Surrogate-model predictions

Compound  Symmetry  Case  Method  Result
monoclinic hafnium dioxide  P2$_1$/c  Cu at an interstitial site adjacent to N at an interstitial site  surrogate HSE06 hybrid DFT  binding energy of the complex (energy cost of separating the pair) for (Cu$_\text{i}$–N$_\text{i}$)$^{2-}$ formed from Cu$_\text{i}^{+}$ + N$_\text{i}^{3-}$ 1.44 eV
germanium-I  -  substitutional Se adjacent to substitutional Sn  ML-estimated HSE06 hybrid DFT  binding energy of the complex (energy cost of separating the pair) for neutral pair from neutral constituents 0.19 eV